Estimates, from a fitted model

# ML-estimated fundamental band gap [eV]; ML-estimated formation enthalpy per atom [eV/atom]; ML-estimated Debye temperature [K]
SnZrSe2.94S0.06: 1.00 -1.07 200
Cu0.8536Ni0.0264Ag0.1InTe2: 0.96 -0.31 190
AlAg5Se4: 1.27 -0.36 160
CsKReTeS6: 1.76 -0.69 160
Ge3H9Bi: 3.27 0.15 180
BaGe0.15Sn0.85O3: 3.36 -2.57 510
LiLa0.9Y0.1SiS4: 3.69 -1.66 310
K1.2Na0.8PtO2: 1.97 -1.29 290
WS1.96Se0.04: 2.05 -0.89 260
Li0.74GaAg0.26Se2: 2.53 -0.90 240
MnAgO2: 1.80 -1.38 320
K6Ta0.72Nb3.28S25: 1.95 -0.91 220
Zn0.98Co0.02Se: 2.71 -0.84 270
MgFeBiSe4: 0.60 -0.65 200
Al0.98Cd0.02Sb0.99Te0.01: 1.69 -0.25 280
Ce4S7: 1.48 -2.31 300
Eu2CdGe2S6O: 2.32 -1.42 250
Lu2O2.85S0.15: 5.26 -3.86 390
Bi2CrO6: 1.71 -1.47 260
Co0.97Mn0.03KO2: 1.43 -1.53 370
CsErBi2S6: 1.27 -0.99 190
Nd4In6S6O9: 2.57 -2.27 320
Sn3BO3: 1.63 -1.51 270
EuCd2Ag3SbP2: 0.55 -0.38 200